These calculated values have been blurred a little, so none is exact.

Approximate HSE06 puts the pair binding energy (positive if bound) for neutral pair from neutral constituents for the Si$_{\mathrm{Al}}$-Si$_{\mathrm{Al}}$ complex in rhombohedral lanthanum aluminate at about 0.1 eV.
The approximate HSE06 result for the energy difference, bulk interstitial in Si$_{0.5}$Ge$_{0.5}$ minus principal interface site of interstitial hydrogen at the interface of Si$_{0.5}$Ge$_{0.5}$ grown on (001)-oriented germanium (1.55×10¹⁴ per cm²) (remark: the alloy is an ordered stand-in) is -0.1 eV.
With approximate r²SCAN+rVV10, the work of interfacial separation per unit area for Pt(111) on N-ended Ta2N(−12−11) (ε-Fe2N structure) (remark: this method failed its lab check) is about 4.13 J m-2.
For the segregation energy from bulk Si of Se in place of Ge or Si at the interface of Si0.75Ge0.25 on Si(110) (1.19×10¹⁴ per cm²) (remark: the alloy is an ordered stand-in), approximate r2SCAN yields about 0.01 eV.
With exchange and correlation described by approximate r2SCAN, the ΔG$_{seg}$ at grain boundaries for Mo dissolved in Pd at 500 K is about -0.26 eV.
